Surrogate-model predictions

formula & functional & remark & separation work [J/m²] \\
\hline
Tc(0001) [P63/mmc]/CdF2(111) [Fm-3m] interface & ML-predicted r2SCAN+rVV10 & this method failed a lab check: work of separation & 1.15 \\